Values estimated by a neural network for real and hypothetical materials (not calculations):

When a La_{Y} center in orthorhombic YBO2Se in Cmc2_1 is calculated with ML-r²SCAN with HSE06 band edges (remark: further charges may be stable), the charge-state transition level (+1/0) referenced to the VBM is 0.1 eV. When an Y_{Ba} center in orthorhombic BaZrS3 in Pnma is calculated with ML-r²SCAN+rVV10 with HSE06 band edges (remark: further charges may be stable), the charge-state transition level (+1/0) referenced to the VBM is 1.8 eV. We ran ML-HSE06 on Br on Os's site in CsOsF8 in P4/nmm (remark: further charges may be stable) and found that its charge-state transition level (+1/0) referenced to the VBM is 0.9 eV. We ran ML-HSE06 on a Sr_{B} center in monoclinic B4TeO8 in C2/c (remark: further charges may be stable) and found that its charge-state transition level (+1/0) referenced to the VBM is 0.8 eV. We ran ML-r²SCAN with HSE06 band edges on a La_{Lu} center in monoclinic Lu(SeO3)F in P2_1/m (remark: further charges may be stable) and found that its charge-state transition level (+1/0) referenced to the VBM is 0.9 eV. We ran ML-r²SCAN with HSE06 band edges on a S_{Al} center in tetragonal Al2CS in I-42d (remark: further charges may be stable) and found that its charge-state transition level (+1/0) referenced to the VBM is 1.1 eV. When a Va_{O} center in orthorhombic Ba2PO3N in Pnma is calculated with ML-DD-RSH-CAM (remark: further charges may be stable), the charge-state transition level (+1/0) referenced to the VBM is 2.6 eV. When a Cl_{S} center in hexagonal Zr4SeS7 in P6_3/mmc is calculated with ML-HSE06 (remark: further charges may be stable), the charge-state transition level (+1/0) referenced to the VBM is 1.2 eV. When a Va_{O} center in trigonal LiYbW3O8 in P3m1 is calculated with ML-HSE06 (remark: further charges may be stable), the charge-state transition level (+1/0) referenced to the VBM is 0.8 eV. We ran ML-r²SCAN+rVV10 with HSE06 band edges on a Ni_{Cd} center in tetragonal AgNaCdGeSe4 in I-4 (remark: further charges may be stable) and found that its charge-state transition level (+1/0) referenced to the VBM is 0.2 eV. We ran ML-HSE06 on a Br_{Se} center in monoclinic In6Se7 in P2_1/m (remark: further charges may be stable) and found that its charge-state transition level (+1/0) referenced to the VBM is 0.3 eV. We ran ML-r²SCAN with HSE06 band edges on a Cl_{O} center in monoclinic Bi10Mo3O24 in C2 (remark: further charges may be stable) and found that its charge-state transition level (+1/0) referenced to the VBM is 2.6 eV.